Estimates for ideal, clean interfaces

| Formula | Theory | Remark | Result |
|---|---|---|---|
| F-43m GaSb(100) on Pm-3m RbCaF3(110) | ML-predicted r2SCAN+rVV10 | - | interface separation energy 0.48 J m-2 |
| Pm-3m KMgF3(100) on R-3m NaHoS2(10-14) | ML-predicted r2SCAN+rVV10 | - | interface separation energy 1.11 J m-2 |
| MgF$_{2}$ (110) on top of InGaN$_{2}$ (010) [wurtzite (10-10)] | ML-predicted r2SCAN+rVV10 | - | interface separation energy 0.59 J m-2 |
| Cmcm ZrSi2(010) on Pm-3m RuAl(100) | ML-predicted r2SCAN+rVV10 | - | interface separation energy 6.49 J m-2 |
| FePt (001) on top of WO$_{3}$ (001) | ML-predicted r2SCAN+rVV10 | this method failed a lab check: work of separation | interface separation energy 1.46 J m-2 |
| P6/mmm ScB2(11-20) on Fm-3m HfB12(100) | ML-predicted r2SCAN+rVV10 | - | interface separation energy 4.68 J m-2 |
| Ti$_{9}$Se$_{2}$ (010) on top of NiAl (110) | ML-predicted r2SCAN+rVV10 | - | interface separation energy 2.36 J m-2 |
| MnS (100) on top of SnO$_{2}$ (100) | ML-predicted r2SCAN+rVV10 | - | interface separation energy 0.7 J m-2 |
| NbSe$_{2}$ (0001) on top of SrHCl (001) | ML-predicted r2SCAN+rVV10 | this method failed a lab check: work of separation | interface separation energy 0.23 J m-2 |
| Ti$_{2}$Se (010) on top of PdTe$_{2}$ (0001) | ML-predicted r2SCAN+rVV10 | - | interface separation energy 2.16 J m-2 |
| La (001)–TiO$_{2}$ (110) (rutile structure) interface | ML-predicted r2SCAN+rVV10 | this method failed a lab check: a work of adhesion's change between two substrates | work of interfacial separation per unit area 2.45 J m-2 |
| I4/mmm HfH2(101) on Pmmn CuTe(001) | ML-predicted r2SCAN+rVV10 | - | interface separation energy 0.81 J m-2 |
| Ti$_{2}$C (100) on top of PdGe (101) | ML-predicted r2SCAN+rVV10 | - | interface separation energy 2.67 J m-2 |
| hexagonal Co (0001) on top of CaS (100) | ML-predicted r2SCAN+rVV10 | this method failed a lab check: work of separation | interface separation energy 0.99 J m-2 |
| NbC (100) on top of SrSn (001) | ML-predicted r2SCAN+rVV10 | - | interface separation energy 1.05 J m-2 |
| Rh (110) on top of PtCoO$_{2}$ (0001) | ML-predicted r2SCAN+rVV10 | - | interface separation energy 5.35 J m-2 |